Surrogate-model predictions

surrogate r2SCAN+rVV10 gives Cr(100) [Im-3m]/PbSe(100) [Fm-3m] (remark: this method failed a lab check: work of separation) an ideal work of separation of 2.1 J/m^2.

surrogate r2SCAN+rVV10 gives BaMg$_{2}$Sb$_{2}$(10-11) [P-3m1]/Er$_{2}$O$_{2}$Se(01-11) [P-3m1] an ideal work of separation of 0.7 J/m^2.

surrogate r2SCAN+rVV10 gives NbAu$_{2}$(10-10) [P6/mmm]/PdSb$_{2}$(110) [Pa-3] an ideal work of separation of 3.2 J/m^2.

surrogate r2SCAN+rVV10 gives PbS(100) [Fm-3m]/NdSe$_{2}$(100) [P2$_{1}$/c] an ideal work of separation of 0.8 J/m^2.

surrogate r2SCAN+rVV10 predicts that Si$_{3}$Ge(112) [P-4m2] [diamond structure (110)]/LaNbO$_{4}$(010) [C2/c] has an ideal work of separation of 0.8 J/m^2.

surrogate r2SCAN+rVV10 gives P63/mmc Mg(0001) on Pnma YScO3(100) (remark: this method failed a lab check: work of separation) an ideal work of separation of 1.1 J/m^2.

surrogate r2SCAN+rVV10 predicts that V$_{6}$C$_{5}$(0001) [P3$_{1}$12]/ScB$_{12}$(111) [Fm-3m] has an ideal work of separation of 5.9 J/m^2.

surrogate r2SCAN+rVV10 predicts that the MoSi$_{2}$(101)/Ga(010) interface (remark: this method has passed no lab check, and failed one on pairs that react) has an ideal work of separation of 2.3 J/m^2.

surrogate r2SCAN+rVV10 predicts that TaMoN(001) [P4/nmm]/MoP(10-10) [P-6m2] has an ideal work of separation of 1.9 J/m^2.

surrogate r2SCAN+rVV10 gives the OsB$_{2}$(210)/Au(111) interface (remark: this method has passed no lab check, and failed one on pairs that react) an ideal work of separation of 2.4 J/m^2.

surrogate r2SCAN+rVV10 predicts that Fm-3m VH2(111) on Fm-3m CoSi2(110) has an ideal work of separation of 2.7 J/m^2.

surrogate r2SCAN+rVV10 gives P63/mmc MoTe2(0001) on F-43m BP(111)B an ideal work of separation of 0.4 J/m^2.

surrogate r2SCAN+rVV10 gives Nb$_{3}$Au(110) [Pm-3n]/Fe$_{4}$N(100) [Pm-3m] an ideal work of separation of 4.7 J/m^2.

surrogate r2SCAN+rVV10 gives Al3Sc(111) on Y2Si2O7(111) (thortveitite structure) (remark: this method failed a lab check: a work of adhesion's change between two substrates) an ideal work of separation of 1 J/m^2.

surrogate r2SCAN+rVV10 predicts that Fm-3m PaAs(100) on I4/mcm V5Si3(100) has an ideal work of separation of 3.2 J/m^2.

surrogate r2SCAN+rVV10 gives Pm-3m LaMg(110) on Fm-3m Ba2MgWO6(111) (remark: this method failed a lab check: work of separation) an ideal work of separation of 1.7 J/m^2.